# Surrogate-model predictions for real and hypothetical materials

amorphous (TeO2)0.435(TiO2)0.373(GeO2)0.155(Al2O3)0.036 / ML-r²SCAN+rVV10 (remark: a learned potential made the glass) / formation energy: -2.09 eV/atom
Nb56Zr44 glass / ML-r2SCAN (remark: a learned potential made the glass) / formation energy: 0.16 eV/atom
amorphous Ge4Si24Sb72 / ML-r²SCAN+rVV10 (remark: a learned potential made the glass) / formation energy: 0.17 eV/atom
amorphous Lu0.95P0.05O1.393N0.105 / ML-r²SCAN+rVV10 (remark: a learned potential made the glass) / formation energy: -3.52 eV/atom
amorphous (Al2O3)0.22(ZrO2)0.305(GeO2)0.256(TiO2)0.22 / ML-r²SCAN+rVV10 (remark: a learned potential made the glass) / formation energy: -3.01 eV/atom
amorphous Ge43Sb23S34 / ML-r²SCAN+rVV10 (remark: a learned potential made the glass) / formation energy: -0.04 eV/atom
amorphous Si0.67B0.33O1.451N0.256 / ML-r²SCAN+rVV10 (remark: a learned potential made the glass) / formation energy: -2.50 eV/atom
Co53Zr19Fe19B9 glass / ML-r2SCAN (remark: a learned potential made the glass) / formation energy: -0.05 eV/atom
amorphous Ge34Sb27Te39 / ML-r²SCAN+rVV10 (remark: a learned potential made the glass) / formation energy: 0.09 eV/atom
amorphous Ge37Te40Se23 / ML-r²SCAN+rVV10 (remark: a learned potential made the glass) / formation energy: -0.02 eV/atom
amorphous (SrO)0.684(Ta2O5)0.316 / ML-r²SCAN+rVV10 (remark: a learned potential made the glass) / formation energy: -3.24 eV/atom
amorphous (B2O3)0.347(TiO2)0.319(SiO2)0.292(Al2O3)0.042 / ML-r²SCAN+rVV10 (remark: a learned potential made the glass) / formation energy: -2.82 eV/atom